All results below come from a machine-learned surrogate that estimates what the named method would give; none is a calculation or measurement. Some random noise has been added.

Using surrogate r2SCAN+rVV10, we find that the relaxed separation work (lower of the values for leaving the impurity on the film or on the substrate) for the Sb(0001)/C40-type TaSi2(10-11) interface after the addition of 5.4e14 Si atoms per square centimetre (remark: this method has passed no lab check, and failed one on pairs that react) is about 0.7 J/m².
The work of separation (relaxed, with the impurity staying on whichever surface gives the lower energy) for an overlayer of Ru(0001) on fluorite-type SrF2(111) with Mn at a coverage of 3/4 ML at the buried interface (remark: not checked against measurements), according to surrogate r2SCAN, is about 0.80 J/m².
According to surrogate r2SCAN, the work of separation after relaxation for Pb(001)/ζ-Fe2N-type Mo2C(101) with C impurities at 1.3e15 cm⁻² between film and substrate (remark: not checked against measurements) equals 0.1 J/m2.
Q: What is the surrogate r2SCAN film-substrate work of separation (including relaxation, with the impurity remaining on the surface where it is more stable) for Mo(110) on TaN(11-20) (ε-TaN structure) with an amount of O equivalent to 1/4 ML between them (remark: not checked against measurements)? A: 1.64 J/m2.
We consider PtSi(011) (MnP structure) coated with TiN(001), with an amount of H equivalent to 1/4 ML at the boundary (remark: this method has passed no lab check, and failed one on pairs that react), for which the surrogate r2SCAN+rVV10 relaxed adhesion energy (work per area to split the interface, minimized over which surface keeps the impurity) is about 0.62 J/m².
